* (SnO$_{2}$)$_{0.693}$(Al$_{2}$O$_{3}$)$_{0.176}$(Ga$_{2}$O$_{3}$)$_{0.131}$ glass: ML-r2SCAN meta-GGA (remark: a learned potential made the glass) static dielectric constant 12.7
* Zn7V(Mg2)8 in R-3: ML-r2SCANh energy of formation -0.01 eV/atom
* hafnium in P6$_{3}$/mmc, #194, dilute Ti solute: ML-r2SCAN meta-GGA heat of solution from its element 0.21 eV
* tetragonal GeO$_{2}$(110) grown on cubic KHgF$_{3}$(100): ML-r2SCAN+rVV10 (remark: this method failed a lab check) work of separation 1.43 J/m²
* Ba$_{9}$Ca$_{3}$Ge$_{2}$Sn$_{4}$ in P4$_{1}$22, #91: ML-r2SCAN meta-GGA hole mass 1.38 m_e
* Cu$_{2}$MgS$_{2}$Se$_{2}$Si in Fmm2, #42, nitrogen on the sulfur site: ML-r2SCAN with HSE06 band edges (remark: further charges may be stable) transition level above valence band (0/-1) 0.60 eV
* MoSi2-type OsAl$_{2}$(110) grown on tetragonal Ag$_{2}$BaGeS$_{4}$(100): ML-r2SCAN+rVV10 (remark: this method failed a lab check) work of separation 1.43 J/m²
* (Ta$_{2}$O$_{5}$)$_{0.345}$(TeO$_{2}$)$_{0.561}$(Al$_{2}$O$_{3}$)$_{0.094}$ glass: ML-r2SCAN+rVV10 (remark: a learned potential made the glass) Young's modulus 70 GPa
* Mg$_{0.625}$Zn$_{0.375}$Se–In$_{0.25}$Ga$_{0.75}$As$_{0.25}$Sb$_{0.75}$ heterointerface grown on InP(001): ML-HSE06 + spin-orbit coupling (remark: this method failed a lab check) electron barrier from the first layer into the second -0.30 eV
* CaMo$_{2}$Y in Cmmm, #65: ML-r2SCAN meta-GGA estimated band gap 0.00 eV
* single-layer ZrNCl in contact with RhTe$_{2}$: ML-r2SCAN+rVV10 with HSE06 band edges (remark: this method failed a lab check) electron barrier 0.50 eV
* Cs$_{2}$I$_{4}$Nd$_{2}$O$_{6}$SSe in Pm, #6, temperature: 300: ML-r2SCAN meta-GGA mean lattice thermal conductivity with one isotope of each element at 300 K by the Boltzmann equation in r2SCAN 0.36 W/(m K)